Surrogate-model predictions

* HfO2 (P21/c), As migration by the interstitial mechanism, monoclinic, charge +5: surrogate HSE06 migration barrier 2.94 eV